Output of a DFT surrogate for materials that may not exist

- tetragonal WSc₇Th₂CeN₁₃ (P4mm, No. 99): ML-r²SCANh estimated band-gap energy 1.07 eV
- tetragonal intermetallic Cr₄Ir₅ (I4/m, No. 87): ML-r2SCAN average linear thermal expansion coefficient at 300 K 8.2 10⁻⁶/K
- orthorhombic intermetallic Y₂MgIn₃ (Fmmm, No. 69): ML-r2SCAN formation energy per atom -0.51 eV/atom
- monoclinic rubidium zinc iodide (Rb₂ZnI₄) (P2₁/m, No. 11): ML-HSE06 estimated band-gap energy 4.14 eV
- triclinic barium aluminum zirconium oxide (BaAl₂ZrO₆) (P1̄, No. 2): ML-r2SCAN static relative permittivity 11.7
- amorphous Al21Ga7Se51Te21: an ML model of a learned potential mass per unit volume 4.42 g/cm^3
- tetragonal intermetallic Pd₆CuAg (P4/mmm, No. 123): ML-r2SCAN bulk modulus 172 GPa
- tetragonal lithium cobalt fluoride (LiCoF₄) (I4₁md, No. 109): ML-r²SCAN+U and HSE06 static relative permittivity 7.4
- cubic francium potassium cadmium fluoride (Fr₂KCdF₆) (Fm3̄m, No. 225): ML-r2SCAN (remark: without LO-TO splitting) highest phonon wavenumber at q = 0 (without LO–TO splitting) 420 cm⁻¹
- CuGaSe₂(110) with a LaGaO₃(001) overlayer: ML-r²SCAN+rVV10 (remark: this method failed a lab check) W_sep 1.22 J m⁻²
- tetragonal intermetallic Pt₃Mn₂Pd (P4/mmm, No. 123): ML-r2SCAN plasma frequency 4.59 eV
- monoclinic Na₂B₂TeS₃ (C2, No. 5), Na vacancy hopping, ion charge: 1, path: the easiest: ML-HSE06 on a learned potential's paths barrier height for migration 0.22 eV